Estimated by a model fitted to DFT

## YN (100) on Ca₄P₂O (001)
ML-r2SCAN+rVV10 results
work of separation: 0.74 J/m²

## CdCl₂ (0001) on Ca₃PN (110)
ML-r2SCAN+rVV10 results
work of separation: 0.51 J/m²

## Pnnm NiSb2(010) on Im-3m Na(111)
ML-r2SCAN+rVV10 results
work of separation: 1.45 J/m²

## F-43m BeS(110) on F-43m InAs(110)
ML-r2SCAN+rVV10 results
work of separation: 0.28 J/m²

## CuGaSe₂ (110) on ZrGeTe₄ (010)
ML-r2SCAN+rVV10 results
work of separation: 0.31 J/m²

## Ba₃In₂O₆ (001) on ZnSe (110)
ML-r2SCAN+rVV10 results
work of separation: 0.49 J/m²

## Fm-3m Ac(100) on P63/mmc Ti2GaN(0001)
ML-r2SCAN+rVV10 results
work of separation: 2.51 J/m²

## Pm-3n V3Sn(110) on Fm-3m CaO(100)
ML-r2SCAN+rVV10 results
remark: this method failed a lab check: work of separation
work of separation: 1.87 J/m²

## TbTe (100) on RuO₂ (110)
ML-r2SCAN+rVV10 results
work of separation: 2.9 J/m²

## Pa (101) on W₅Si₃ (101)
ML-r2SCAN+rVV10 results
work of separation: 4.13 J/m²

## I4/m Ti5Se4(110) on Pna21 MgGeN2(100)
ML-r2SCAN+rVV10 results
remark: this method failed a lab check: work of separation
work of separation: 1.42 J/m²

## Ti₃InN (100) on ThS₂ (100)
ML-r2SCAN+rVV10 results
remark: this method failed a lab check: work of separation
work of separation: 1.84 J/m²

## Er (0001) on Rb₂S (111)
ML-r2SCAN+rVV10 results
remark: this method failed a lab check: work of separation
work of separation: 0.45 J/m²

## Ba₃Nb₂O₈ (0001) on Ba₃MgNb₂O₉ (0001)
ML-r2SCAN+rVV10 results
work of separation: 1.48 J/m²

## Pd (111) on SiO₂ (001) (P4₁2₁2)
ML-r2SCAN+rVV10 results
remark: this method failed a lab check: work of separation
work of separation: 1.62 J/m²

## Ti₅Si₄ (100) on Pt₂Ge₃ (100)
ML-r2SCAN+rVV10 results
work of separation: 3.53 J/m²

## Fdd2 Au2O3(100) on Pmn21 Cu3PSe4(010)
ML-r2SCAN+rVV10 results
work of separation: 1.59 J/m²

## P63/mmc Tc(0001) on P63/mmc Co(0001)
ML-r2SCAN+rVV10 results
work of separation: 4.65 J/m²

## P6422 TaSi2(0001) on R-3m GeSb2Te4(0001)
ML-r2SCAN+rVV10 results
remark: this method failed a lab check: work of separation
work of separation: 1.01 J/m²

## Pm-3m ThRh3(111) on Im-3m Cr(100)
ML-r2SCAN+rVV10 results
work of separation: 3.57 J/m²

## Ti (0001) on Al-ended 211 MAX-structured Nb₂AlC (0001)
ML-r2SCAN+rVV10 results
remark: this method has passed no lab check, and failed one on pairs that react
work of separation: 3.95 J/m²

## MoP (0001) on TmIn₃ (100)
ML-r2SCAN+rVV10 results
work of separation: 3.44 J/m²

## Fm-3m Pt(111) on Cmcm Ca3VN3(100)
ML-r2SCAN+rVV10 results
remark: this method failed a lab check: work of separation
work of separation: 2.11 J/m²

## P-3m1 Co2AlSi2(11-20) on F-43m YPtSb(100)
ML-r2SCAN+rVV10 results
remark: this method failed a lab check: work of separation
work of separation: 2.04 J/m²

## CoSi₂ (111) on SnO (001)
ML-r2SCAN+rVV10 results
remark: this method failed a lab check: work of separation
work of separation: 0.64 J/m²

## SmRh (100) on Nb₅N₆ (101̄0)
ML-r2SCAN+rVV10 results
work of separation: 3.96 J/m²

## δ-NbN (100) on Na₂O (110)
ML-r2SCAN+rVV10 results
remark: this method failed a lab check: work of separation
work of separation: 1.21 J/m²

## TiSe (101̄0) on ZnSb₂O₆ (100)
ML-r2SCAN+rVV10 results
remark: this method failed a lab check: work of separation
work of separation: 2.45 J/m²

## R3c BiAlO3(11-20) on Ia-3 Dy2O3(110)
ML-r2SCAN+rVV10 results
work of separation: 2.18 J/m²

## Ca₄Bi₂O (001) on Mg₂Sn (110)
ML-r2SCAN+rVV10 results
work of separation: 0.88 J/m²

## P-3m1 PtTe2(0001) on R-3m Al4C3(0001)
ML-r2SCAN+rVV10 results
remark: this method failed a lab check: work of separation
work of separation: 0.46 J/m²

## La₁₀Si₈O₃ (101̄0) on tetragonal MoO₂ (100)
ML-r2SCAN+rVV10 results
work of separation: 1.84 J/m²